Estimates, from a fitted model

ML-estimated band gap [electronvolts]:
Pb3MgTa2O9 3.68
Ca0.01Ba0.99O [P63mc] 4.24
RbEuSTe 1.33
Rb2.9Gd2Ag1.1Se5 2.38
HfCuAgSe3 0.96
Na1.95K0.05PNO2 5.29
TbGaO3 5.03
Li0.4K0.1SnPb1.75S4 1.61